Estimated by a model fitted to DFT

1. cubic ZnS(100)/Na₂HgO₂(001) interface: ML-predicted r2SCAN+rVV10 work per unit area to separate the interface into two free surfaces 0.7 J/m2
2. Pnma SrIn2O4(001) on P-6m2 GaSe(0001): ML-predicted r2SCAN+rVV10 work per unit area to separate the interface into two free surfaces 0.43 J/m2
3. Ba₂PbO₄(001)/cubic GeTe(111) interface: ML-predicted r2SCAN+rVV10 work per unit area to separate the interface into two free surfaces 1.2 J/m2
4. Ni₃C(011̄2)/KBr(110) interface: ML-predicted r2SCAN+rVV10 (remark: this method failed a lab check: work of separation) work per unit area to separate the interface into two free surfaces 0.8 J/m2
5. WN(0001)/ScNiBi(110) interface: ML-predicted r2SCAN+rVV10 (remark: this method failed a lab check: work of separation) work per unit area to separate the interface into two free surfaces 3.37 J/m2
6. InBi(102)/Pt(111) interface: ML-predicted r2SCAN+rVV10 work per unit area to separate the interface into two free surfaces 2.24 J/m2
7. VN(100)/YPd₃(110) interface: ML-predicted r2SCAN+rVV10 work per unit area to separate the interface into two free surfaces 2.26 J/m2
8. TiN(001) on V-ended SrVO3(001) (cubic perovskite structure): ML-predicted r2SCAN+rVV10 (remark: this method has passed no lab check, and failed one on pairs that react) reversible work per unit area to separate the interface into two free surfaces 1.63 J/m2
9. I4/mmm TiH2(112) on Im-3m Ir3Ge7(110): ML-predicted r2SCAN+rVV10 work per unit area to separate the interface into two free surfaces 2.37 J/m2
10. TmIn₃(110)/β-Co(100) interface: ML-predicted r2SCAN+rVV10 work per unit area to separate the interface into two free surfaces 2.6 J/m2
11. PtF₄(100)/AlPO₄(0001) interface: ML-predicted r2SCAN+rVV10 work per unit area to separate the interface into two free surfaces 1.15 J/m2
12. P63/mmc Hf3Al3C5(0001) on Fm-3m SrCl2(111): ML-predicted r2SCAN+rVV10 (remark: this method failed a lab check: work of separation) work per unit area to separate the interface into two free surfaces 0.73 J/m2
13. V₃Si(100)/body-centered cubic W(100) interface: ML-predicted r2SCAN+rVV10 work per unit area to separate the interface into two free surfaces 6.1 J/m2
14. Ba₂OTe(001)/FeSi(100) interface: ML-predicted r2SCAN+rVV10 work per unit area to separate the interface into two free surfaces 0.79 J/m2
15. Nb(110)/InTe(110) interface: ML-predicted r2SCAN+rVV10 work per unit area to separate the interface into two free surfaces 2.29 J/m2
16. SiSe₂(010)/tetragonal GeO₂(110) interface: ML-predicted r2SCAN+rVV10 work per unit area to separate the interface into two free surfaces 0.27 J/m2
17. CoSi₂(110)/Hf₂Ge(112) interface: ML-predicted r2SCAN+rVV10 work per unit area to separate the interface into two free surfaces 3.81 J/m2
18. CeO₂(111)/CaO₂(001) interface: ML-predicted r2SCAN+rVV10 work per unit area to separate the interface into two free surfaces 0.75 J/m2
19. BaS(100)/MgTe(101̄0) interface: ML-predicted r2SCAN+rVV10 work per unit area to separate the interface into two free surfaces 0.56 J/m2
20. ScAl₃(100)/InGaAs₂(100) [zincblende (110)] interface: ML-predicted r2SCAN+rVV10 (remark: this method failed a lab check: work of separation) work per unit area to separate the interface into two free surfaces 1.36 J/m2
21. CoSi(111)/SrCO₃(001) interface: ML-predicted r2SCAN+rVV10 (remark: this method failed a lab check: work of separation) work per unit area to separate the interface into two free surfaces 0.66 J/m2
22. FeSn(202̄1)/CuAl(112̄) interface: ML-predicted r2SCAN+rVV10 work per unit area to separate the interface into two free surfaces 2.27 J/m2
23. R-3m Bi2Te2Se(0001) on F-43m ZnS(110): ML-predicted r2SCAN+rVV10 work per unit area to separate the interface into two free surfaces 0.26 J/m2
24. Pm-3m Ba3SnO(100) on Pm-3m MgPd(100): ML-predicted r2SCAN+rVV10 work per unit area to separate the interface into two free surfaces 2.11 J/m2
25. TbTe(100)/KCuO₂(010) interface: ML-predicted r2SCAN+rVV10 (remark: this method failed a lab check: work of separation) work per unit area to separate the interface into two free surfaces 1.15 J/m2
26. Sr₂PdO₃(001)/MgF₂(110) interface: ML-predicted r2SCAN+rVV10 work per unit area to separate the interface into two free surfaces 0.63 J/m2
27. PtAl(111)/Rb₂Te(111) interface: ML-predicted r2SCAN+rVV10 (remark: this method failed a lab check: work of separation) work per unit area to separate the interface into two free surfaces 0.69 J/m2
28. CaWO₄(001)/NaCl(110) interface: ML-predicted r2SCAN+rVV10 work per unit area to separate the interface into two free surfaces 0.33 J/m2
29. Gd₂BiO₂(001)/Pd₇Se₂(001) interface: ML-predicted r2SCAN+rVV10 work per unit area to separate the interface into two free surfaces 3.34 J/m2
30. Cu₂GeTe₃(010)/NiO(100) interface: ML-predicted r2SCAN+rVV10 (remark: this method failed a lab check: work of separation) work per unit area to separate the interface into two free surfaces 0.68 J/m2
31. Al(001)/Mo-terminated SrMoO₃(001) (cubic perovskite type): ML-predicted r2SCAN+rVV10 (remark: this method has passed no lab check, and failed one on pairs that react) reversible work per unit area to separate the interface into two free surfaces 2 J/m2
32. NiGe(001)/VN(100) interface: ML-predicted r2SCAN+rVV10 work per unit area to separate the interface into two free surfaces 1.42 J/m2